Machine-learning estimates, not calculations

Calculations on La2SiO5 (10-1) (P21/c) on Sr3GeO (100) (Pnma) with ML-estimated r²SCAN+rVV10 yield a work of separation of 0.9 J/m².

With ML-estimated r²SCAN+rVV10, we obtain for BeSiN2 (010) (Pna21) on TmN (100) (Fm-3m) a work of separation of 2.8 J/m².

Calculations on P-3m1 PtTe2(0001) on F-43m AlAs(111)A with ML-estimated r²SCAN+rVV10 (remark: this method failed a lab check: work of separation) yield a work of separation of 0.7 J/m².

Calculations on YIr2 (111) (Fd-3m) on Cu3Sn (100) (Pmmn) with ML-estimated r²SCAN+rVV10 yield a work of separation of 3.3 J/m².

With ML-estimated r²SCAN+rVV10, we obtain for P4/mcc TaTe4(100) on Pn-3m Ag2O(110) (remark: this method failed a lab check: work of separation) a work of separation of 1 J/m².

With ML-estimated r²SCAN+rVV10, we obtain for NbRu (110) (P4/mmm) on HfMo2 (100) (Fd-3m) a work of separation of 5.1 J/m².

With ML-estimated r²SCAN+rVV10, we obtain for B13C2 (01-12) (R-3m) on Pt2B (10-10) (P63/mmc) a work of separation of 3.7 J/m².

Calculations on FeCo (110) (Pm-3m) on ZnSnP2 (110) (I-42d) with ML-estimated r²SCAN+rVV10 (remark: this method failed a lab check: work of separation) yield a work of separation of 2.7 J/m².

With ML-estimated r²SCAN+rVV10, we obtain for Pm-3n V3Ge(100) on R-3m Bi(01-12) a work of separation of 2.1 J/m².

With ML-estimated r²SCAN+rVV10, we obtain for W (110) (Im-3m) on TaB2 (10-12) (P6/mmm) a work of separation of 4.4 J/m².

Calculations on Ta3B2 (100) (P4/mbm) on Ti2Se (100) (Pnnm) with ML-estimated r²SCAN+rVV10 yield a work of separation of 3.7 J/m².

With ML-estimated r²SCAN+rVV10, we obtain for GaP (111)B (F-43m) on GaAs (111)A (F-43m) a work of separation of 2.5 J/m².

Calculations on Ni3Ge (110) (Pm-3m) on Zr9S2 (101) (I41/amd) with ML-estimated r²SCAN+rVV10 yield a work of separation of 4.6 J/m².

Calculations on Ni(111) on HfO2(100) (polar orthorhombic hafnia structure) with ML-estimated r²SCAN+rVV10 (remark: this method failed a lab check: a work of adhesion's change between two substrates) yield a work of separation of 1.5 J/m².

With ML-estimated r²SCAN+rVV10, we obtain for P-421m AgYTe2(100) on Fm-3m Rb2TeCl6(100) a work of separation of 0.4 J/m².

Calculations on YMg (100) (Pm-3m) on LaCrO3 (100) (Pnma) with ML-estimated r²SCAN+rVV10 (remark: this method failed a lab check: work of separation) yield a work of separation of 3.1 J/m².

With ML-estimated r²SCAN+rVV10, we obtain for Al(001) on N-ended TaN(11−21) (ε-TaN structure) (remark: this method has passed no lab check, and failed one on pairs that react) a work of separation of 2.5 J/m².

Calculations on CoSn2 (100) (I4/mcm) on Mo3Ge (110) (Pm-3n) with ML-estimated r²SCAN+rVV10 yield a work of separation of 4 J/m².

With ML-estimated r²SCAN+rVV10, we obtain for Co2Al9 (001) (P21/c) on AgLaOS (102) (P4/nmm) (remark: this method failed a lab check: work of separation) a work of separation of 1.6 J/m².

With ML-estimated r²SCAN+rVV10, we obtain for Nb2AlC (0001) (P63/mmc) on Ni3N (0001) (P6322) a work of separation of 5.6 J/m².

Calculations on SrSn (111) (Cmcm) on Si (110) (Fd-3m) with ML-estimated r²SCAN+rVV10 (remark: this method failed a lab check: work of separation) yield a work of separation of 1.6 J/m².

With ML-estimated r²SCAN+rVV10, we obtain for CaTiO3 (010) (Pnma) on RbLaO2 (10-14) (R-3m) a work of separation of 2.3 J/m².

With ML-estimated r²SCAN+rVV10, we obtain for Ti5Si3 (0001) (P63/mcm) on Ta (110) (Im-3m) a work of separation of 4.2 J/m².

With ML-estimated r²SCAN+rVV10, we obtain for TaB2 (10-11) (P6/mmm) on BeSe (110) (F-43m) (remark: this method failed a lab check: work of separation) a work of separation of 0.7 J/m².

With ML-estimated r²SCAN+rVV10, we obtain for Ti (0001) (P63/mmc) on PrHg (111) (Pm-3m) a work of separation of 2.5 J/m².

Calculations on ZnAl2Se4 (100) (I-4) on BaTe2 (101) (I4/mcm) with ML-estimated r²SCAN+rVV10 yield a work of separation of 0.4 J/m².

Calculations on ErNiSb (110) (F-43m) on Sr2GeSe4 (010) (Ama2) with ML-estimated r²SCAN+rVV10 yield a work of separation of 1.1 J/m².

Calculations on F-43m AlAs(110) on P-3m1 Ba5Ta4O15(0001) with ML-estimated r²SCAN+rVV10 yield a work of separation of 0.3 J/m².

Calculations on Mo2N (001) (I41/amd) on AgAlO2 (10-10) (P63/mmc) with ML-estimated r²SCAN+rVV10 (remark: this method failed a lab check: work of separation) yield a work of separation of 1.8 J/m².

Calculations on MgO (100) (Fm-3m) on BaMg2P2 (10-11) (P-3m1) with ML-estimated r²SCAN+rVV10 yield a work of separation of 0.5 J/m².

With ML-estimated r²SCAN+rVV10, we obtain for FePt (001) (P4/mmm) on LaRh2 (111) (Fd-3m) a work of separation of 3.1 J/m².

With ML-estimated r²SCAN+rVV10, we obtain for Im-3m Nb(100) on Cmc21 Mg2PN3(100) (remark: this method failed a lab check: work of separation) a work of separation of 1.9 J/m².